formula	space group	system	theory	vacuum work function [eV]
Ba3PtIn2	Pnma	(001) surface	ML-r²SCAN	2.44